Estimates from a network trained on simulations (not calculations).

crystal	symmetry	case	method	remark	result
Si(110)–Cu2Sb interface	-	-	ML-r2SCAN with HSE06 band edges	this method failed a lab check	Schottky barrier Φn 0.58 eV
Sr3MgAs6O18I2	R3	-	ML-r2SCAN+rVV10	-	hole effective mass mh* 2.83 m_0
Li3La2SeS10	No. 157	-	ML-r2SCAN+rVV10	-	shear modulus μ 15.0 GPa
YFeP2	No. 63	(010) facet	ML-DFT (PBEsol)	-	workfunction 4.86 eV
CdBe2Te3	Fdd2	-	ML-r2SCAN meta-GGA	-	bulk modulus 52 GPa
Ca2AgGa4Si3	No. 160	-	ML-r2SCAN meta-GGA	-	predicted bandgap 0.00 eV
SiGe(001)–ScIr2 interface	-	-	ML-r2SCAN with HSE06 band edges	this method failed a lab check	Schottky barrier Φn 0.56 eV
β-Ga2O3(100)–MoIr3 interface	-	-	ML-r2SCAN meta-GGA	-	interfacial energy per unit area (γ_int) 2.73 J m⁻²
a-Al10Ta10.3Si9.3Hf3.7O66.7	-	-	ML-r2SCAN+rVV10	a learned potential made the glass	density ρ 5.11 g cm⁻³
amorphous Sc2O3 on GaN	-	-	ML-r2SCAN with hybrid band edges	a learned potential made the glass; this method failed a lab check	conduction band offset Ec(Sc2O3) − Ec(GaN) 1.66 eV
a-La27.6Si8.5Sr2.7O61.2	-	-	ML-r2SCAN meta-GGA	a learned potential made the glass	predicted band gap including tail states 4.08 eV
a-InGeSe (atomic ratio In:Ge:Se = 30:12:58)	-	-	ML-r2SCAN+rVV10	a learned potential made the glass	Young's modulus of elasticity 31.9 GPa
Al2TiN3	No. 12	(131) facet	ML-r2SCAN meta-GGA	-	workfunction 2.43 eV
R-3c AlF3(01-12) on P42/nmc ZrO2(001)	-	-	ML-r2SCAN+rVV10 with HSE06 band edges	-	valence band offset Ev(AlF3) − Ev(ZrO2) -2.87 eV
Ba2Sr4C3N6O3	No. 72	-	ML-HSE06 hybrid DFT	-	E_f -1.45 eV per atom
InAs(001)–LaRh2 interface	-	-	ML-r2SCAN with HSE06 band edges	this method failed a lab check	Schottky barrier Φn -0.62 eV
Nb2CS2/1L WSe2 junction	-	-	ML-r2SCAN+rVV10 with HSE06 band edges	this method failed a lab check	Schottky barrier Φn 1.85 eV
Ba3Mg6AlCuS11	No. 47	-	ML-r2SCAN meta-GGA	-	ε(0) 15.5
Pnma LaGaO3(100) on Cmce BaSiN2(010), fit 2	-	-	ML-r2SCAN+rVV10 with HSE06 band edges	-	valence band offset Ev(LaGaO3) − Ev(BaSiN2) -4.04 eV
Ti	P6/mmm	dilute Zr solute	ML-r2SCAN meta-GGA	-	impurity solution energy relative to its pure element 0.29 eV
FeYZr amorphous alloy (atomic ratio Fe:Y:Zr = 55:28:17)	-	-	ML-r2SCAN meta-GGA	a learned potential made the glass; the modulus is about 15% above a fully relaxed glass's	Young's modulus of elasticity 65 GPa
Ag host with Hg solute at T = 600 K	-	-	ML-r2SCAN meta-GGA	-	GB segregation free energy -0.13 eV
Cu2GeSeS2	No. 44	(100) facet, from the bulk band edges	ML-HSE06 hybrid DFT	-	IP 5.64 eV
Al4FeNi2Se3	No. 35	neutral vacancy on the Se sublattice (V_Se), Se-rich	ML-r2SCAN meta-GGA	-	ΔEf 3.09 eV